compound  symmetry  method  result
Cs$_{3}$SbO$_{4}$  Pnma, orthorhombic  ML-r2SCAN  vibrational zero-point energy 41.6 meV atom⁻¹
Zn(0001)/PbSe$_{2}$(100) (P2$_{1}$/c) junction  -  ML-r²SCAN+rVV10  interface dipole potential -0.19 eV
VCo$_{3}$  P6$_{3}$/mmc, hexagonal  ML-r2SCAN  ρλ along the worst axis 18.0 ×10⁻¹⁶ Ω m²
Pd$_{3}$Ag$_{3}$Zn$_{2}$  P1, triclinic  ML-r2SCAN  imaginary dielectric function ε$_{2}$ (interband only) at 1.25 eV 18.1